Values estimated by a neural network for possibly hypothetical materials (not simulated directly):

With ML-r²SCAN, we obtain for Ag0.08Sb0.13Se0.79 glass (remark: a learned potential made the glass) a static k value of 17.6.

With ML-r²SCAN, we obtain for amorphous Ga51Si49 oxide (remark: a learned potential made the glass) a static k value of 6.68.

Calculations on amorphous In63Al23S14 oxide with ML-r²SCAN (remark: a learned potential made the glass) yield a static k value of 12.6.

With ML-r²SCAN, we obtain for amorphous Si83Ni17 oxide (remark: a learned potential made the glass) a static k value of 4.34.

Calculations on amorphous Co87Ni13 at 2.411 g/cm³ with ML-r²SCAN (remark: a learned potential made the glass) yield a static k value of 14.6.

Calculations on Pb0.59La0.41O1.205 glass with ML-r²SCAN (remark: a learned potential made the glass) yield a static k value of 20.0.

With ML-r²SCAN, we obtain for amorphous Zn78Sn12As6W4 oxide (remark: a learned potential made the glass) a static k value of 13.8.

Calculations on Ti0.84Si0.08Ge0.08O2 glass with ML-r²SCAN (remark: a learned potential made the glass) yield a static k value of 23.7.